Compound	Theory	Energy per unit interface area [J m-2]
NbGe2 on ZnO(000-1)	ML-DFT (r2SCAN)	1.12
RhGe on top of BAs(110)	ML-DFT (r2SCAN)	1.31
PtTe on top of 4H-SiC(000-1)	ML-DFT (r2SCAN)	0.73
TiNi on Si(110)	ML-DFT (r2SCAN)	-0.19
Y on top of InAlAs2(001)	ML-DFT (r2SCAN)	-3.10
Y5Sn3 on top of GaN(10-10)	ML-DFT (r2SCAN)	0.04
Al on CdZnTe2(110)	ML-DFT (r2SCAN)	0.81
Cr on top of β-Ga2O3(010)	ML-DFT (r2SCAN)	1.85
RhSn on SiGe(001)	ML-DFT (r2SCAN)	0.47
SnP3 on c-BN(110)	ML-DFT (r2SCAN)	3.49
HfB2 on top of GaP(110)	ML-DFT (r2SCAN)	1.61
LuSi on top of AlN(0001)	ML-DFT (r2SCAN)	1.83
Eu on top of AlN(000-1)	ML-DFT (r2SCAN)	1.08
PdSn4 on top of InGaAs2(001)	ML-DFT (r2SCAN)	0.57
W5Si3 on top of InAlAs2(110)	ML-DFT (r2SCAN)	1.63
V3Si on top of 4H-SiC(0001)	ML-DFT (r2SCAN)	2.05
SrGe on top of InAlAs2(001)	ML-DFT (r2SCAN)	-0.41
Mg on top of InP(110)	ML-DFT (r2SCAN)	-0.49
PtSi on top of GaN(0001)	ML-DFT (r2SCAN)	1.01
ReSi on Ga2AsP(001)	ML-DFT (r2SCAN)	1.59
ZrOs2 on top of GaAs(110)	ML-DFT (r2SCAN)	0.63
RhGa on top of CdS(0001)	ML-DFT (r2SCAN)	0.96
ZrGa on top of GaP(001)	ML-DFT (r2SCAN)	0.02
TiNi on top of InAs(001)	ML-DFT (r2SCAN)	0.16